Machine-learning estimates, not calculations

According to surrogate r2SCAN+rVV10, a hexagonal Nb3Te4(10-10)/rhombohedral Sb(01-15) stack has an interface separation energy of 0.73 J m-2.
At the surrogate r2SCAN+rVV10 level, a hexagonal Mn5Ge3(10-10)/cubic Pd3Sn(111) stack shows an interface separation energy of 2.5 J m-2.
According to surrogate r2SCAN+rVV10, P-62m Yb3Si5(10-11) on Fm-3m SrCl2(110) (remark: this method failed a lab check: work of separation) has an interface separation energy of 0.75 J m-2.
According to surrogate r2SCAN+rVV10, P-3m1 Nd2O2Se(01-11) on P63mc AlN(10-10) has an interface separation energy of 1.44 J m-2.
At the surrogate r2SCAN+rVV10 level, a cubic LaSn3(110)/monoclinic TiS3(10-1) stack (remark: this method failed a lab check: work of separation) shows an interface separation energy of 1.15 J m-2.
According to surrogate r2SCAN+rVV10, Fddd RuGa2(001) on P-4m2 AlInAs2(100) [zincblende (110)] has an interface separation energy of 1.75 J m-2.
At the surrogate r2SCAN+rVV10 level, a cubic HfRu(111)/rhombohedral Al4C3(0001) stack (remark: this method failed a lab check: work of separation) shows an interface separation energy of 2.58 J m-2.
According to surrogate r2SCAN+rVV10, an orthorhombic V2B3(111)/hexagonal Sm(0001) stack has an interface separation energy of 3.32 J m-2.
According to surrogate r2SCAN+rVV10, a tetragonal MoO2(100)/cubic ZrN(100) stack has an interface separation energy of 2.29 J m-2.
According to surrogate r2SCAN+rVV10, a wurtz-stannite AgCd2GaS4(100)/orthorhombic CaBr2(100) stack has an interface separation energy of 0.44 J m-2.
According to surrogate r2SCAN+rVV10, P-6m2 LiPd(10-11) on I4/mcm Mo5Si3(100) has an interface separation energy of 2.92 J m-2.
According to surrogate r2SCAN+rVV10, a cubic AuZn(111)/cubic YIr2(111) stack has an interface separation energy of 3.39 J m-2.